Estimates, from a fitted model

Table. ML-estimated band gap [eV].
Al0.31Hg0.69Sb0.1Te0.9: 1.04
K3Ta2PSe11 [Cc]: 1.65
Ga2Hg3O2Cl8: 3.62
Ca2B0.95C0.05N2Cl: 4.48
K2Ti2Hg3O8: 3.13
Cs2LiEuCl6: 3.14
Zr1.86CuS2.8O1.2: 1.54
langbeinite-type Rb2Ni2(SO4)3: 4.23